Estimates, from a fitted model

# ML-estimated lattice constant a [Å]; ML-estimated energy of formation [eV per atom]; ML-estimated shear modulus [GPa]; ML-estimated incompressibility [gigapascals]; ML-estimated volume per atom [Å³ per atom]
neodymium dioxide (#225) is 5.120, -3.2, 66, 164, 13.73
MgInPt<sub>2</sub> (#225) is 5.890, -0.72, 49.5, 156, 16.33
FeSiIr2 (Fm-3m) is 6.245, -0.43, 92, 283, 13.18
Gd<sub>3</sub>YSn<sub>3</sub> (#220) is 8.67, -0.9, 35.8, 60, 28.4
MnSnRu (F-43m) is 6.131, -0.14, 56, 119, 16.96
Cu<sub>2</sub>Zn<sub>0.9</sub>Mg<sub>0.1</sub>SnS<sub>4</sub> (#82) is 5.465, -0.61, 29.1, 71, 20.1
Gd<sub>2</sub>SnGe<sub>2</sub> (#127) is 7.20, -0.78, 35.2, 71, 23.0
Fe4LaNi3O12 (Im-3) is 7.33, -1.8, 85, 197, 10.18